Machine-learning estimates, not calculations

At the ML-estimated HSE level, a defect pair of a vanadium interstitial defect and a sodium interstitial defect in m-hafnium oxide (remark: shallow levels aren't counted) shows a transition level below conduction band (+3/+2) of 2.67 eV.